Approximate values: calculated results with some random noise added.

Q: What is the approximate r2SCAN energy of the lowest-lying structure found with net charge 0 and pair distance 3.73 Å, referenced to the closest pair for the F_O–N_O center in anatase (TiO₂)? A: 0.2 eV.
When As on Si's site next to a vacancy of Si in diamond cubic Si (Fd-3m) is treated with approximate r2SCAN, the energy of the lowest-lying structure found with net charge +1 and pair distance 3.85 Å, referenced to the closest pair is about 0.9 eV.
System: the C_Si–P_Si center in diamond cubic Si (Fd3̄m, no. 227); functional: approximate r2SCAN; energy of the lowest-lying structure found with net charge +1 and pair distance 5.45 Å, referenced to the closest pair: -0.78 eV.
For a system consisting of the F_O–Ga_Ge center in rutile GeO₂, the approximate r2SCAN energy of the lowest-lying structure found with net charge 0 and pair distance 4.41 Å, referenced to the closest pair is about 0.45 eV.
